# ML estimates for known or invented materials (not first-principles results)

Formula	Symmetry	Method	Energy of cohesion [eV per atom]
Ag₉Zn₂In	P4/mmm	ML-DFT-r2SCAN	2.60
AlPu6O12	R-3	ML-DFT-r2SCAN	6.50
Ru₃RhAl₄	P4/mmm	ML-DFT-r2SCAN	5.67
YMg2Pt6	P6/mmm	ML-DFT-r2SCAN	5.45
MoIr	R3̄m	ML-r²SCAN+rVV10	6.98
Cu₃SiAg₃GeAu₂	Cmcm	ML-DFT-r2SCAN	3.56
TbPdAl	Cmc2₁	ML-DFT-r2SCAN	4.87
Ni₂MnS₃	R3̄c	ML-r²SCAN+rVV10	4.39
Ta₂Ga₂Al	C2/c	ML-DFT-r2SCAN	5.31
SnPCo₃S	P4/nmm	ML-r²SCAN+rVV10	4.47
MnKCrTe₄	Imma	ML-r²SCAN+rVV10	3.16
La₆PC₂IO₁₃	Pna2₁	ML-DFT-r2SCAN	6.56